SiO2/HfO2 (amorphous, oxide dipole layer with In/Yb = 50/50, In + Yb dose: 3.6×10¹⁴ atoms/cm²) by ML-r2SCAN (remark: a learned potential made the glass; this method failed a lab check; the HfO2 is largely crystalline) → threshold shift -0.173 V
orthorhombic Nd2MgInGe4Rh2 (space group #65) by ML-r2SCAN → shear modulus 49.0 GPa
amorphous Y68Hf32 oxynitride with 42% N by ML-r2SCAN+rVV10 (remark: a learned potential made the glass) → Young's modulus 118 GPa
hexagonal CoGa24Ta8Si6 (space group #194) by ML-r2SCAN → plasma frequency 2.80 eV
Pd(111)/rock salt-type LiCl(001) stack by ML-r2SCAN+rVV10 with HSE06 band edges → electron barrier 4.34 eV
melt-quenched amorphous 68.1La2O3·31.9ZrO2 by ML-r2SCAN with HSE06's shift (remark: a learned potential made the glass; this method failed a lab check) → estimated Tauc gap 5.02 eV
cubic TiYN2 (space group #227), (1 0 0) surface plane by ML-r2SCAN → work function 1.88 eV
hexagonal Sn6V6C3S8 (space group #174) by ML-PBEsol + SOC → resistivity at 300 K 39.8 μΩ cm
Ag8SiSe6 (space group Pmn21), (010) surface by ML-r2SCAN+D4 → surface energy 0.33 J/m²
orthorhombic Fe2Co3Si3 (space group #35) by ML-r2SCAN, quasi-harmonic to first order → mean linear thermal expansion at 300 K by r2SCAN 10.1 10⁻⁶/K
tetragonal Pr2SbO8As (space group #119) by ML-r2SCAN+rVV10 → energy of formation -2.55 eV per atom
Pd3Sn(100)/ZnPdF6(12-32) Schottky contact by ML-r2SCAN+rVV10 with HSE06 band edges (remark: this method failed a lab check) → electron barrier 0.54 eV
Ta2Se/monolayer BiOBr contact by ML-r2SCAN+rVV10 with HSE06 band edges (remark: this method failed a lab check) → electron barrier -0.41 eV
tetragonal Cu2GdKO4 (space group #123) by ML-HSE06 → estimated band gap 2.24 eV
tetragonal InAuYCa (space group #131) by ML-r2SCAN → plasma frequency 4.71 eV
monoclinic UCaLiNa2BS6 (space group #11), sulfur self-interstitial (S_i), growth conditions most conducive to defect formation by ML-r2SCAN with HSE06 band edges (remark: further charges may be stable) → formation energy with Fermi level in mid gap 1.01 eV
Ca4MgS5 (space group I4/m) by ML-r2SCAN+rVV10 → mean lattice thermal conductivity with one isotope of each element at 300 K by the Boltzmann equation in r2SCAN 8.3 W/(m K)
melt-quenched amorphous Ga16Ge25Te36S23 by an ML model of a learned potential → density 4.66 g/cm³
triclinic TaCuTiO4 (space group #2) by ML-r2SCAN+U → energy of formation -2.59 eV per atom
Tl(0001) on TiC(001) (rock salt structure) by ML-r2SCAN+rVV10 (remark: this method failed a lab check) → work of separation 1.09 J/m²
CdP2(010)/InGaSb2(001) [zincblende (100)] heterojunction by ML-r2SCAN+rVV10 with HSE06 band edges → valence offset (film less substrate) -0.79 eV
monoclinic Y2Cu2SiPbSe6 (space group #15) by ML-HSE06 → estimated band gap 1.90 eV
trigonal Mg4KSbTe3 (space group #164) by ML-HSE06 → estimated band gap 1.97 eV
Os(10-10)/monolayer InSe contact by ML-r2SCAN+rVV10 → unrelaxed work of separation 3.60 J/m²
AlN/In0.375Al0.5Ga0.125N on Cd0.0625Zn0.9375O(0001) by ML-HSE06 + SOC (remark: this method failed a lab check) → electron barrier from the first layer into the second -1.58 eV
tetragonal NbV5Se4 (space group #87), (1 0 1) surface plane by ML-r2SCAN → surface energy 0.79 J/m²
Be in Cu at 800 K by ML-r2SCAN → free energy of segregation to grain boundaries -0.40 eV
tetragonal Sn4TcSc (space group #140) by ML-r2SCAN → shear modulus 59 GPa
NaTlO2(10-11)/Ag3AsS4(010) interface by ML-r2SCAN+rVV10 (remark: this method failed a lab check) → work of separation 0.62 J/m²
Al(001)/Sr-terminated cubic perovskite-type SrVO3(001) stack by ML-r2SCAN+rVV10 (remark: this method failed a lab check) → work of separation 1.10 J/m²
amorphous Ho0.8Y0.2O1.5 on InGaAs2 by ML-r2SCAN with hybrid band edges, after melting in r2SCAN (remark: this method failed a lab check; 4f levels left out) → electron barrier 2.49 eV
amorphous Ta40Si35Y25 oxynitride with 20% N by an ML model of a learned potential → density 5.57 g/cm³